largely disordered Zn3W/a-ZrO2, interfacial oxygen 4.5 nm⁻² was studied in ML-r2SCAN meta-GGA (remark: a learned potential made the glass), where its unrelaxed Wad equals 2.74 J/m2.

Within ML-r2SCAN meta-GGA, YZr/a-HfO2 (remark: a learned potential made the glass) is found to have an unrelaxed Wad of 3.63 J/m2.

Within ML-r2SCAN meta-GGA, AgAl on amorphous SiO2 (remark: a learned potential made the glass) is found to have an unrelaxed Wad of 0.35 J/m2.

largely disordered Ir3La/a-ZrO2, interfacial oxygen 2 nm⁻² was studied in ML-r2SCAN meta-GGA (remark: a learned potential made the glass), where its unrelaxed Wad equals 3.51 J/m2.